Estimates, from a fitted model

compound | ML-estimated bandgap [eV]
Li₀.₉₂Rb₀.₀₈NbY₀.₀₀₇₆O₃ = 3.76
Mo₀.₂₆W₀.₇₄S₂ = 2.07
Ge0.93Fe0.07O2 = 4.16
C₆H₃STe₂ = 1.91
cubic Sr₀.₃₇Zn₀.₆₃Se (Fm-3m) = 2.63
Ho2 Li1 Nb1 S6 = 1.43
B7 K3 Na4 O14 = 5.70
As3 Ge3 Na1 = 1.64
Al₀.₀₂In₀.₉₈P = 1.43
Al2 Ba1 Se6 Si1 = 3.19
As1 Cs3 Se11 Ti2 = 1.25
Al1 Ho1 Te4 Tl2 = 1.08
SiH₂CBr₂ = 5.23
tetragonal Cs1 In1 O2 (I-42d) = 3.42
Ag1 Cu1 S4 Sn1 Zn1 = 1.56
Ba1 Cr1 O12 P3 Sn1 = 2.94
Sr₁.₅Ba₀.₅YTaO₆ = 4.68
Cs1 F4 Ho1 = 10.12
Ba2SnC2S7 = 2.73
Bi14 O26 Sr5 = 2.80
TmBiO3 = 2.91
InTe₀.₈Se₀.₂I = 1.92
NaNb(PS3)2 = 1.86
Ga3 K1 O5 = 4.55
P0.94Si0.06Ag = 1.17
Ge₀.₄Pb₀.₆Se₀.₇₂Te₀.₂₈ = 0.58
Ca2 Mo1 O6 Zn1 = 2.73
Al₀.₉AsGa₀.₁ = 2.25
Li1 O6 P2 Sb1 = 4.19
Sn0.78Ge0.22Te = 0.32
Be₄SO₂Te₀.₉₇P₀.₀₃ = 2.58
Sn₀.₂₅Si₀.₇₅Te₁.₆ = 1.02